Rough figures, taken from calculations and perturbed at random

approximate r2SCAN run on ZrO2, interstitially diffusing F, q = -1, monoclinic (remark: The lowest form's or the saddle's largest moves, in the smaller cell and then in HSE06, add up to over 0.8 Å, so HSE06's value is less sure) finished: migration barrier (within the (1 0 0) plane) = 1.68 eV
approximate HSE06 run on β-Ga2O3 [C2/m], Al_Ga-Hf_Ga complex finished: binding energy of the complex formed via Al_Ga(0) + Hf_Ga(+1) → Al_Ga–Hf_Ga(+1) = 0.12 eV
approximate HSE06 run on monoclinic HfO2, complex of substitutional W on the Hf sublattice and an Y_Hf substitution finished: pair binding energy (W_Hf(+2) + Y_Hf(-1) → W_Hf–Y_Hf(+1)) = 0.6 eV